Machine-learning estimates, not calculations

## theta-Al2O3, (Na_Al–K_i) defect complex
ML-HSE06 results
remark: shallow levels aren't counted
(0/-) CTL above the VBM: 1.14 eV

## HfO2 in Pca21, K on Hf's site next to Mg on Hf's site
ML-estimated HSE06 results
binding energy of the complex (energy released on pairing) for K_Hf^- + Mg_Hf^0 ⇌ (K_Hf–Mg_Hf)^-: 1.85 eV

## BN in F-43m, Hf on B's site next to O on N's site
surrogate HSE06 results
binding energy of the complex (energy released on pairing) for Hf_B^- + O_N^+ ⇌ (Hf_B–O_N)^0: 2.96 eV

## gallium phosphide (GaP), (La_Ga–Nb_Ga) defect complex
ML-estimated HSE06 results
binding energy of the complex (energy released on pairing) for Fermi level at the conduction band minimum: 0.15 eV

## zinc oxide (ZnO), (O_Zn–Zn_i) defect complex
ML-predicted HSE06 results
binding energy of the complex (energy released on pairing) for neutral defects: 4.95 eV

## wurtzite AlN in P63mc, Si on Al's site next to interstitial Co
estimated HSE06 results
remark: shallow levels aren't counted
(+/0) CTL above the VBM: 4.38 eV

## α-SnO, (C_O–Mn_i) defect complex
ML-predicted HSE06 results
binding energy of the complex (energy released on pairing) for C_O^0 + Mn_i^+ ⇌ (C_O–Mn_i)^+: 0.88 eV

## diamond-cubic Ge in Fd-3m, Au on Ge's site next to Si on Ge's site
estimated HSE06 results
binding energy of the complex (energy released on pairing) for Au_Ge^- + Si_Ge^0 ⇌ (Au_Ge–Si_Ge)^-: -0.02 eV

## 2H-WS2, (Zn_W–W_i) defect complex
surrogate HSE06 results
binding energy of the complex (energy released on pairing) for Zn_W^2- + W_i^2+ ⇌ (Zn_W–W_i)^0: 2.87 eV

## 4H-SiC, (As_Si–Mg_Si) defect complex
ML-predicted HSE06 results
remark: shallow levels aren't counted
(+/0) CTL above the VBM: 0.31 eV

## zirconium oxide (ZrO2) in P4_2/nmc, Ni diffusing interstitially, tetragonal, doubly positive
surrogate r²SCAN results
migration barrier: 2.28 eV

## indium gallium zinc oxide (InGaZnO4) in P2/m, (Fe_Ga–Nb_Ga) defect complex, chemically ordered alloy
ML-predicted HSE06 results
binding energy of the complex (energy released on pairing) for neutral defects: 1.22 eV